Machine-learning estimates, not calculations

P4/mmm MnGa(001) on I-42d ZnSiAs2(100) was studied in surrogate r2SCAN+rVV10 (remark: this method failed a lab check: work of separation), where its work of separation (WoS) equals 2.17 J m⁻².